Surrogate-model predictions

{"formula": "beta-Si₃N₄", "case": "complex of phosphorus incorporated on the silicon sublattice and scandium incorporated on the silicon sublattice", "xc": "estimated HSE06 hybrid DFT", "remark": "shallow levels aren't counted", "(+/0) defect level above the top of the valence band [eV]": 0.12}
{"formula": "diamond-cubic Ge", "sg": "Fd-3m", "case": "Te on Ge's site next to W on Ge's site", "xc": "ML-HSE06 hybrid DFT", "remark": "shallow levels aren't counted", "(+/0) defect level above the top of the valence band [eV]": 0.74}
{"formula": "InGaZnO₄", "sg": "P2/m", "case": "complex of tungsten incorporated on the indium sublattice and zirconium incorporated on the zinc sublattice, compositionally ordered alloy", "xc": "ML-predicted HSE06 hybrid DFT", "association energy (Fermi energy at the conduction band edge, energy cost of separating the pair) [eV]": -0.26}
{"formula": "monoclinic ZrO₂", "case": "complex of carbon incorporated on the oxygen sublattice and sulfur incorporated on the oxygen sublattice", "xc": "ML-estimated HSE06 hybrid DFT", "remark": "shallow levels aren't counted", "(0/2-) defect level above the top of the valence band [eV]": 3.6}
{"formula": "HfZrO₄", "sg": "Pc", "case": "complex of barium incorporated on the zirconium sublattice and tungsten incorporated on the hafnium sublattice, compositionally ordered alloy", "xc": "ML-HSE06 hybrid DFT", "association energy (neutral defects, energy cost of separating the pair) [eV]": 4.55}
{"formula": "2H-WSe₂", "case": "complex of silicon incorporated on the tungsten sublattice and nitrogen at an interstitial site", "xc": "surrogate HSE06 hybrid DFT", "association energy (Fermi energy at the conduction band edge, energy cost of separating the pair) [eV]": 0.39}
{"formula": "4H-SiC", "sg": "P63mc", "case": "K on C's site next to interstitial N", "xc": "ML-estimated HSE06 hybrid DFT", "association energy ((K_C-Nᵢ)′ from K_C′ + Nᵢ×, energy cost of separating the pair) [eV]": 1.82}
{"formula": "zincblende ZnTe", "case": "complex of boron incorporated on the zinc sublattice and cobalt at an interstitial site", "xc": "ML-predicted HSE06 hybrid DFT", "association energy (neutral defects, energy cost of separating the pair) [eV]": 1.08}
{"formula": "diamond cubic Si", "case": "complex of silver at a substitutional site and nickel at an interstitial site", "xc": "ML-HSE06 hybrid DFT", "remark": "shallow levels aren't counted", "(0/-) defect level above the top of the valence band [eV]": 0.69}
{"formula": "α-Al₂O₃", "case": "complex of hafnium incorporated on the aluminum sublattice and tin incorporated on the aluminum sublattice", "xc": "estimated HSE06 hybrid DFT", "association energy (neutral defects, energy cost of separating the pair) [eV]": 2.62}
{"formula": "2H-WS2", "sg": "P63/mmc", "case": "Ga on W's site next to interstitial Co", "xc": "ML-estimated HSE06 hybrid DFT", "association energy (Fermi energy at the conduction band edge, energy cost of separating the pair) [eV]": 1.39}
{"formula": "bixbyite In2O3", "sg": "Ia-3", "case": "Be on In's site next to Hf on In's site", "xc": "ML-predicted HSE06 hybrid DFT", "association energy ((Be_In-Hf_In)× from Be_In′ + Hf_In•, energy cost of separating the pair) [eV]": 0.52}